Predictions of a model fitted to DFT for materials that may not exist (not first-principles results):

ML-r²SCAN+rVV10 run on silicon boron barium oxynitride glass (B/(Si+B+Ba) = 0.28, Ba/(Si+B+Ba) = 0.16, N/(N+O) = 0.54) (remark: a learned potential made the glass) finished: E-modulus = 90 GPa
ML-r²SCAN+rVV10 run on amorphous B59H41 at 2.005 g/cm³ (remark: a learned potential made the glass) finished: E-modulus = 223 GPa
ML-r²SCAN+rVV10 run on amorphous H41Li15N24Ti20 at 2.322 g/cm³ (remark: a learned potential made the glass) finished: E-modulus = 147 GPa
ML-r2SCAN meta-GGA run on amorphous Fe62Co29B9 (remark: a learned potential made the glass; the modulus is about 15% above a fully relaxed glass's) finished: E-modulus = 158 GPa
ML-r²SCAN+rVV10 run on Ge0.49As0.51 glass (remark: a learned potential made the glass) finished: E-modulus = 48.9 GPa
ML-r²SCAN+rVV10 run on aluminum silicon strontium oxynitride glass (Si/(Al+Si+Sr) = 0.06, Sr/(Al+Si+Sr) = 0.04, N/(N+O) = 0.47) (remark: a learned potential made the glass) finished: E-modulus = 186 GPa
ML-r²SCAN+rVV10 run on Zr0.53La0.24Ti0.23O1.88 glass (remark: a learned potential made the glass) finished: E-modulus = 117 GPa
ML-r²SCAN+rVV10 run on amorphous Sn36Ag34Ni30 oxide (remark: a learned potential made the glass) finished: E-modulus = 92 GPa
ML-r²SCAN+rVV10 run on silicon yttrium phosphorus oxynitride glass (Y/(Si+Y+P) = 0.24, P/(Si+Y+P) = 0.06, N/(N+O) = 0.3) (remark: a learned potential made the glass) finished: E-modulus = 113 GPa
ML-r²SCAN+rVV10 run on Ti0.77In0.2Ge0.03O1.9 glass (remark: a learned potential made the glass) finished: E-modulus = 120 GPa
ML-r2SCAN meta-GGA run on Fe0.59Nb0.08Cr0.08B0.25 glass (remark: a learned potential made the glass; the modulus is about 15% above a fully relaxed glass's) finished: E-modulus = 180 GPa
ML-r²SCAN+rVV10 run on Ga0.62Zr0.15Sb0.07Se0.16 glass (remark: a learned potential made the glass) finished: E-modulus = 70 GPa
ML-r²SCAN+rVV10 run on Zr0.68Nb0.32O2.16 glass (remark: a learned potential made the glass) finished: E-modulus = 120 GPa
ML-r²SCAN+rVV10 run on amorphous Si65H26C9 at 2.079 g/cm³ (remark: a learned potential made the glass) finished: E-modulus = 86 GPa
ML-r²SCAN+rVV10 run on amorphous Nb52Ni48 oxynitride with 42% N (remark: a learned potential made the glass) finished: E-modulus = 118 GPa
ML-r²SCAN+rVV10 run on Ga0.63P0.16Se0.21 glass (remark: a learned potential made the glass) finished: E-modulus = 70 GPa
ML-r²SCAN+rVV10 run on In0.61Sn0.21Ge0.18O1.695 glass (remark: a learned potential made the glass) finished: E-modulus = 106 GPa
ML-r²SCAN+rVV10 run on amorphous Si64Zr21B15 oxide (remark: a learned potential made the glass) finished: E-modulus = 61 GPa
ML-r²SCAN+rVV10 run on amorphous La72Hf18Pd10 oxide (remark: a learned potential made the glass) finished: E-modulus = 88 GPa
ML-r²SCAN+rVV10 run on amorphous Si44Al43Y13 oxide (remark: a learned potential made the glass) finished: E-modulus = 96 GPa
ML-r²SCAN+rVV10 run on amorphous Hf79Zr21 oxynitride with 14% N (remark: a learned potential made the glass) finished: E-modulus = 154 GPa
ML-r²SCAN+rVV10 run on Al–Te glass (20 at.% Al and 80 at.% Te) (remark: a learned potential made the glass) finished: E-modulus = 21.2 GPa
ML-r²SCAN+rVV10 run on Ga0.34Se0.6S0.06 glass (remark: a learned potential made the glass) finished: E-modulus = 29.6 GPa
ML-r²SCAN+rVV10 run on amorphous Sc87Zr13 oxide (remark: a learned potential made the glass) finished: E-modulus = 140 GPa